CaHf2Cu2NiO7 [P4/nmm] by ML-r2SCAN+U => energy advantage of parallel spin alignment over the best alternative arrangement -38 meV per magnetic atom
tetragonal Rh₂PtZn₄ [I4/mmm] by ML-r2SCAN meta-GGA => reflectance at 550 nm 59.0 %
CsAgSe [Pnma], at 300 K by ML-r2SCAN+rVV10 => frequency ω at which the normalized cumulative κL reaches 50% 22.0 cm^-1
orthorhombic GdSb₂ [Cmce] by ML-r2SCAN meta-GGA => magnetic moment 0.000 μB per atom
hexagonal Mo₂C₃ [P-62m] by ML-r2SCAN meta-GGA => atomisation energy per atom 6.82 eV/atom
tetragonal VRh₆Zn [P4/mmm] by ML-r2SCAN meta-GGA => solar energy absorption of an opaque layer 25.4 %
Rb2BaMo2O8 [R-3m] by ML-r2SCAN meta-GGA => ΣI_IR 6030 km/mol
amorphous Ti55Al25Ca20 oxide by ML-r2SCAN with HSE06's shift (remark: a learned potential made the glass; this method failed a lab check) => refractive index at 633 nm 2.082